{"formula": "orthorhombic SnPtTi", "sg": "Pnma", "case": "(101) surface", "xc": "an ML model of the study of adsorption in HSE06+D4 (starting from r2SCAN's structures)", "ΔE_ads(CO) at the HSE06-D4 level [eV]": -2.01}
{"formula": "hexagonal zirconium nitride", "sg": "P-6m2", "case": "(10-10) surface", "xc": "ML-r2SCAN", "DFT-r2SCAN adsorption energy of atomic fluorine [eV]": -3.01}
{"formula": "cubic CsSbO3", "sg": "Fd-3m", "case": "(111) surface", "xc": "ML-r2SCAN", "energy of adsorption of OH (r²SCAN meta-GGA) [eV]": 0.45}
{"formula": "orthorhombic CoFeB2", "sg": "Pmc21", "case": "(102) surface", "xc": "ML-r2SCAN", "energy of adsorption of H2O (r²SCAN meta-GGA) [eV]": -0.64}
{"formula": "MnZn3", "sg": "Pm-3m", "case": "(110) surface", "xc": "ML-RPBE", "RPBE ΔE_ads(*H) [eV]": -0.09}
{"formula": "orthorhombic Pt3Nb12Ta", "sg": "Pmmm", "case": "(011) surface", "xc": "ML-RPBE", "RPBE ΔE_ads(*Cl) [eV]": -2.36}
{"formula": "rhombohedral RuBe4O6", "sg": "R-3c", "case": "(11-20) surface", "xc": "ML-r2SCAN", "energy of adsorption of NH3 (r²SCAN meta-GGA) [eV]": -1.61}
{"formula": "NbCl3", "sg": "R-3m", "case": "(0001) surface", "xc": "an ML model of the study of adsorption in HSE06 (starting from r2SCAN+rVV10's structures)", "energy of adsorption of CO from the Heyd–Scuseria–Ernzerhof (HSE06) functional [eV]": 0.02}
{"formula": "Ac3W5N12", "sg": "Ia-3d", "case": "(100) surface", "xc": "ML-RPBE", "energy of adsorption of CO (GGA-RPBE) [eV]": -1.30}
{"formula": "monoclinic Sr3SeO6", "sg": "P21/c", "case": "(100) surface", "xc": "an ML model of the study of adsorption in HSE06+D4 (starting from r2SCAN's structures)", "ΔE_ads(OH) at the HSE06-D4 level [eV]": 0.49}
{"formula": "monoclinic NiCuTi2", "sg": "P21/m", "case": "(10-1) surface", "xc": "ML-RPBE", "RPBE ΔE_ads(*H) [eV]": -0.65}
{"formula": "orthorhombic Sc4P3Te", "sg": "Cmmm", "case": "(010) surface", "xc": "ML-RPBE", "RPBE ΔE_ads(*N) [eV]": 0.41}
{"formula": "Co2RhBi3", "sg": "P63/mcm", "case": "(11-22) surface", "xc": "ML-RPBE", "RPBE ΔE_ads(*O) [eV]": 0.73}
{"formula": "orthorhombic Ni2Y5Se2", "sg": "P21212", "case": "(011) surface", "xc": "ML-RPBE", "energy of adsorption of CO (GGA-RPBE) [eV]": -2.25}
{"formula": "hexagonal AgLuGe", "sg": "P-62m", "case": "(11-21) surface", "xc": "an ML model of the study of adsorption in HSE06+D4 (starting from r2SCAN's structures)", "ΔE_ads of H (HSE06-D4) [eV]": -0.85}
{"formula": "orthorhombic InGa2As3", "sg": "Pmn21", "case": "(010) surface", "xc": "ML-RPBE", "energy of adsorption of CO (GGA-RPBE) [eV]": -0.16}
{"formula": "rhombohedral Sr3O2", "sg": "R-3", "case": "(10-11) surface", "xc": "ML-r2SCAN", "energy of adsorption of CO (r²SCAN meta-GGA) [eV]": -1.39}
{"formula": "tetragonal Zn2Cu9Ca", "sg": "I41/amd", "case": "(210) surface", "xc": "ML-r2SCAN", "energy of adsorption of NH3 (r²SCAN meta-GGA) [eV]": -0.96}
{"formula": "monoclinic RhTa5", "sg": "C2/m", "case": "(20-1) surface", "xc": "an ML model of the study of adsorption in HSE06 (starting from r2SCAN's structures)", "energy of adsorption of CO from the Heyd–Scuseria–Ernzerhof (HSE06) functional [eV]": -2.70}
{"formula": "cubic AlIr", "sg": "Pm-3m", "case": "(110) surface", "xc": "ML-BEEF-vdW, on RPBE's structures", "energy of adsorption Ead of nitrogen at the BEEF-vdW level [eV]": 0.31}
{"formula": "ErY2CuO6", "sg": "C2/m", "case": "(40-3) surface", "xc": "an ML model of the study of adsorption in HSE06 (starting from r2SCAN's structures)", "energy of adsorption of OH from the Heyd–Scuseria–Ernzerhof (HSE06) functional [eV]": 0.96}
{"formula": "Hf2MoV3", "sg": "P63/mmc", "case": "(10-12) surface", "xc": "ML-RPBE", "energy of adsorption of CH3 (GGA-RPBE) [eV]": -0.12}
{"formula": "Y4SiCSb", "sg": "Cmcm", "case": "(011) surface", "xc": "ML-RPBE", "energy of adsorption of H2O (GGA-RPBE) [eV]": -0.92}
{"formula": "tetragonal barium orthostannate", "sg": "P42/ncm", "case": "(001) surface", "xc": "ML-RPBE", "energy of adsorption of CO (GGA-RPBE) [eV]": -0.50}
{"formula": "orthorhombic Mg5Ru6Hf", "sg": "Cmmm", "case": "(010) surface", "xc": "ML-RPBE", "RPBE ΔE_ads(*H) [eV]": -0.77}
{"formula": "orthorhombic GaBiO3", "sg": "Pna21", "case": "(100) surface", "xc": "ML-RPBE", "RPBE ΔE_ads(*S) [eV]": 0.55}
{"formula": "cubic ZnRh4Zr", "sg": "F-43m", "case": "(111) surface", "xc": "ML-RPBE", "RPBE ΔE_ads(*H) [eV]": -0.55}
{"formula": "MAX-phase GaV2C", "case": "(10-10) surface", "xc": "ML-r2SCAN", "DFT-r2SCAN adsorption energy of atomic hydrogen [eV]": -0.34}
{"formula": "PtCu2", "sg": "P-4m2", "case": "(111) surface", "xc": "ML-RPBE", "RPBE ΔE_ads(*C) [eV]": 2.62}
{"formula": "PO", "sg": "Pm-3m", "case": "(111) surface", "xc": "ML-RPBE", "RPBE ΔE_ads(*O) [eV]": 0.49}
{"formula": "tetragonal In2MgLa2", "sg": "P4/mbm", "case": "(100) surface", "xc": "ML-RPBE", "RPBE ΔE_ads(*H) [eV]": -0.59}
{"formula": "TlYCdTe3", "sg": "Cmcm", "case": "(130) surface", "xc": "an ML model of the study of adsorption in HSE06+D4 (starting from r2SCAN+rVV10's structures)", "ΔE_ads(CO) at the HSE06-D4 level [eV]": -0.46}